Estimates, from a fitted model

For each compound: ML-estimated lattice contribution to the thermal conductivity [W/(m K)]; ML-estimated Hill shear modulus [GPa]
Ta0.7776Li0.0324CoSb: 2.76 73
ZnMnSb: 2.28 24.9
SnCs4P10: 0.79 9.0
K0.95Ni2S0.03Se1.97: 1.90 17.5
Bi6RuS: 0.61 18.5
Ru3Pr3Sb7 (P63/m): 2.11 41.8
Al2HoCa5: 1.75 16.9
Ca2SrP2: 3.33 25.6
KTmSb (P4/nmm): 2.10 18.7
Eu0.192Sr0.768Fe4Sb11.94: 1.57 50
LaAgSn: 2.76 34.3
Ta0.85CoSb0.6Si0.4: 4.80 92
Ti0.008Nb0.792CoSb: 4.16 74
RbLiCaEuSb2: 1.09 17.9
Yb0.846Nd0.094Fe4Sb12.07: 1.17 53
Ga10MnCu4: 2.31 46.9